Estimates for ideal, clean interfaces

We ran estimated r²SCAN+rVV10 on a film of MnIr(112) (P4/mmm) on BN(100) (F4̄3m) (remark: this method failed a lab check: work of separation) and found that its work of separation W_sep is 3.25 J/m².